Machine-learning estimates, not calculations

m-HfO2, complex of a Co interstitial and a Li interstitial / ML-HSE06 / binding energy associated with Co_i(0) + Li_i(+1) → Co_i–Li_i(+1) 0.15 eV
3C-SiC, B occupying one C site in the first coordination shell of the Ca-on-Si substitution / surrogate HSE06 / complex binding energy, B_C(+1) + Ca_Si(+1) → B_C–Ca_Si(+2) 2.04 eV